{"compound": "K6MgPbS12Y4", "space_group": "No. 10", "system": "(001)-oriented surface", "method": "ML-r2SCAN", "ionization potential [eV]": 3.02}
{"compound": "CuLi3MoS9Ta", "space_group": "No. 65", "method": "ML-r2SCAN", "plasma frequency [eV]": 1.76}
{"compound": "HfPdSn(100) on top of hexagonal MoTe2(0001)", "method": "ML-r2SCAN+rVV10", "remark": "this method failed a lab check", "work of separation (WoS) [J/m^2]": 0.88}
{"compound": "AuBaGe3Sr", "space_group": "No. 69", "method": "ML-r2SCAN", "formation enthalpy [eV/atom]": -0.73}
{"compound": "Na2S", "space_group": "Fm-3m", "system": "interstitial Na", "method": "ML-DD-RSH-CAM", "remark": "further charges may be stable", "trap level Et − Ev (+/0) [eV]": 4.83}
{"compound": "HgO8Re2Tl", "space_group": "No. 1", "method": "ML-r2SCAN", "static relative permittivity": 8.9}
{"compound": "InO4Sb", "space_group": "No. 14", "system": "Se on the Sb site (Se_Sb), growth conditions most conducive to defect formation", "method": "ML-r2SCAN with HSE06 band edges", "remark": "further charges may be stable", "energy of defect formation with the Fermi level at the gap centre [eV]": 1.57}
{"compound": "SrHf(PS4)2", "space_group": "C2/m", "method": "ML-HSE06", "high-frequency dielectric constant": 4.80}
{"compound": "C14H32Br6P2Se", "space_group": "P-1", "system": "(001) surface", "method": "ML-r2SCAN+rVV10", "ionization potential [eV]": 5.28}
{"compound": "Sr3Lu5Si7Rh9", "space_group": "I4mm", "method": "ML-r2SCAN", "plasma frequency [eV]": 2.60}
{"compound": "Bi in Ta at 600 K", "method": "ML-r2SCAN", "Gibbs free energy of grain boundary segregation [eV]": -0.74}
{"compound": "CaHf4O12RaSr2", "space_group": "No. 1", "system": "Ca_Sr + Sr_Ca antisite pair, charge: 0", "method": "ML-r2SCAN", "ΔE for site exchange of a nearby atom pair [eV]": 0.05}
{"compound": "Al5As3S3", "space_group": "No. 8", "method": "ML-r2SCAN", "effective mass of holes [mₑ]": 0.81}
{"compound": "amorphous HfSiO4–CaSi interface", "method": "ML-r2SCAN", "remark": "a learned potential made the glass; this method failed a lab check", "effective workfunction Φ_eff [eV]": 3.68}
{"compound": "junction between GaSb and Al0.25In0.75As, (110) orientation, at the in-plane lattice constant of InP", "method": "ML-HSE06+SOC", "remark": "this method failed a lab check", "valence band offset of GaSb with respect to In0.75Al0.25As [eV]": 0.93}
{"compound": "Cu2O5S2Sc2Sr3", "space_group": "No. 139", "system": "neutral O vacancy (V_O), O-rich limit", "method": "ML-r2SCAN", "E_f [eV]": 6.16}